# A fitted model's guesses for real and hypothetical materials

Calculations on the (310) surface of Ni3Se4 in C2/m with ML-r2SCAN meta-GGA yield a γ_surf of 0.43 J m-2.
With ML-r2SCAN meta-GGA, we obtain for La2Ir4ZnSn3 in P-4m2 a Drude plasma frequency of 3.43 eV.
Calculations on amorphous 39.9Ta₂O₅-42HfO₂-18.2BaO (mol%) with ML-r²SCAN+rVV10 (remark: a learned potential made the glass) yield a volumetric mass density of 7.86 g/cm^3.
With ML-r²SCAN+rVV10, we obtain for amorphous 40HfO₂-35TiO₂-25ZrO₂ (mol%) (remark: a learned potential made the glass) an elastic modulus (E) of 137 GPa.
Calculations on SrPbSb₃ in P6₃/m with ML-r²SCAN+rVV10 yield a bulk modulus of 32.9 GPa.
Calculations on amorphous La64Cr36 oxynitride with 33% N with ML-r2SCAN meta-GGA (remark: a learned potential made the glass) yield a static dielectric constant of 23.1.
With ML-DD-RSH-CAM, we obtain for Mg on In's site in InGa2N3 in Cmc21 (remark: further charges may be stable) a (-1/0) charge transition level above the VBM of 0.31 eV.
Calculations on K and Ga on each other's sites in KGaSe₂ in C2/c (charge: 0) with ML-r2SCAN meta-GGA yield a formation energy of a close antisite pair of 3.34 eV.